At the ML-DFT (PBEsol) level, the (0001) face of rhombohedral Cr3Ti2Ge5S12 (space group R-3m) shows a work function of 5.48 eV.

At the ML-r2SCAN+rVV10 with HSE06 band edges level, the Li_{Mg} defect in tetragonal AlMg2AgTe4 (space group I-42m) (in the growth that favours it most) (remark: further charges may be stable) shows a formation energy (EF = Eg/2) of -0.02 eV.

According to ML-r2SCAN with HSE06 band edges, AlGaN2(0001) covered by Mo8P5 (remark: this method failed a lab check) has a Schottky barrier to the conduction band of 1.70 eV.

According to ML-r2SCAN meta-GGA, the (112) face of monoclinic Cu4PtSi (space group C2/m) has a work function of 4.94 eV.

According to ML-r2SCAN+rVV10, the (201) surface of CrSb15Br48 (space group Cm) has a surface energy of 0.16 J/m2.

At the ML-HSE06 hybrid DFT level, the Mg_{Al} defect in 3C-aluminum nitride (remark: further charges may be stable) shows a charge-state transition level (0/+) referenced to the VBM of 0.22 eV.

According to ML-r2SCAN with HSE06 band edges, the V_{O} defect in trigonal GaScCu2O4 (space group P-3m1) (remark: further charges may be stable) has a charge-state transition level (0/+) referenced to the VBM of 0.83 eV.

At the ML-r2SCAN, quasi-harmonic to first order level, PrPdSb2 (space group P4/nmm) shows a mean linear thermal expansion coefficient at 300 K from r2SCAN of 14.8 ×10⁻⁶ K⁻¹.

According to ML-RPBE, the (111) surface of Ni4ZnN (space group C2/c) has a Cl adsorption energy (RPBE) of -1.05 eV.

According to ML-r2SCAN meta-GGA, amorphous SiO2/HfO2 with an oxide layer of 75% Mo and 25% P (remark: a learned potential made the glass; this method failed a lab check; the HfO2 is largely crystalline) has a ΔVt of -0.292 V.

At the ML-r2SCAN with HSE06 band edges level, the N_{Se} defect in olivine-type Mg2SiSe4 (in the growth that favours it most) (remark: further charges may be stable) shows a formation energy (EF = Eg/2) of 1.83 eV.

According to ML-r2SCAN meta-GGA, Nb and Bi on each other's sites in Nb3Bi (space group Pm-3n) (charge: 0) has a formation energy of a close antisite pair of 2.15 eV.